Read every value below as a machine-learned estimate of what the stated method would give, not as a calculation or measurement. Some random noise has been added.

Going by ML-DFT-HSE06, the binding energy of the complex (positive = bound) for neutral pair from neutral constituents for Co on Ge's site next to interstitial Ru in diamond-cubic Ge (Fd-3m) should be 1.57 eV.
The ML-DFT-r2SCAN energy of segregation (dopant at the optimal interface site minus dopant in the semiconductor) for a single Sb atom replacing Ge at the interface that germanium(110) forms with scandium monosilicide (remark: an idealized interface) is -0.99 eV.
Here the relaxed separation work for the silver(111)/silica(101) (α-cristobalite structure) boundary decorated with an amount of B equivalent to 0.33 ML (remark: this method failed a lab check: a work of adhesion's change between two substrates) is given by ML-r²SCAN+rVV10 as 0.24 J m⁻².
System: substitutional Zn where ScGa$_{3}$ meets silicon(110) (remark: an idealized interface); functional: ML-DFT-r2SCAN; best-site segregation energy: -1.8 eV.
For reference, the ML-DFT-HSE06 E_bind for neutral defects (positive means attraction) for the Pt–Ga complex (Pt_Si–Ga_Si) in diamond cubic Si is about 0.10 eV.
The best-site segregation energy (interface minus semiconductor interior) for substitutional Te on the Si site in the interfacial region of tantalum hemicarbide/silicon(100) (remark: an idealized interface), according to ML-DFT-r2SCAN, is -1.7 eV.
For a defect pair of a substitutional vanadium impurity and a Zr interstitial defect in diamond cubic elemental silicon (Fd3̄m, No. 227), ML-DFT-HSE06 gives the binding energy (neutral defects, isolated defects minus complex) as 1.9 eV.
Method: ML-DFT-HSE06; property: complex binding energy for neutral pair from neutral constituents (energy released on pairing); structure: Bi on Ge's site next to interstitial Pd in zinc-blende SiGe (F-43m, an ordered alloy); value: 0.2 eV.
In the case of tungsten(110) bonded to sodium fluoride (001) (rock salt type) with F at a dose of 9.6e14 cm^-2 in between (remark: not checked against measurements), the film-substrate work of separation (including relaxation, with the impurity remaining on the surface where it is more stable) from ML-DFT-r2SCAN is 0.2 J m⁻².
If ML-DFT-r2SCAN is used for a film of molybdenum(110) on tantalum(V) nitride (110) (pseudobrookite type) with 1.8e14 atoms/cm² of F at the interface (remark: not checked against measurements), the resulting relaxed separation work (lower of the values for leaving the impurity on the film or on the substrate) is 2.0 J m⁻².
In the case of the molybdenum(110)/Sr-terminated strontium zirconate (101) (orthorhombic perovskite type) junction incorporating Cr at a coverage of 3/4 ML (remark: this method failed a lab check: a work of adhesion's change between two substrates), the relaxed work of separation (impurity left on the energetically preferred surface) from ML-r²SCAN+rVV10 is 2.1 J m⁻².
For the cobalt(0001)/thorium dioxide (111) (fluorite type) junction incorporating 2.1 atoms of C per square nanometre (remark: this method failed a lab check: a work of adhesion's change between two substrates), ML-r²SCAN+rVV10 gives the separation energy per unit area (after relaxation, impurity kept on the side that minimizes the energy) as about 1.1 J m⁻².
According to ML-DFT-r2SCAN, the separation energy per unit area (after relaxation, impurity kept on the side that minimizes the energy) for niobium(110) on TiO2-terminated barium titanate (001) (cubic perovskite type) with H at a coverage of 1/3 ML between them (remark: not checked against measurements) equals about 2.46 J m⁻².
What does ML-DFT-r2SCAN give for the relaxed work of separation (impurity left on the energetically preferred surface) of antimony(0001) deposited over Si at 2.7 atoms per nm² on tantalum nitride (10$\bar{1}$1) (ε-TaN structure) (remark: not checked against measurements)? 0.59 J m⁻².
